## CaNiO7P2 (#146)
ML-r2SCAN+U results
enthalpy of formation: -2.58 eV atom⁻¹

## N2Si2Zr3 (#164)
ML-PBEsol results
enthalpy of formation: -1.26 eV atom⁻¹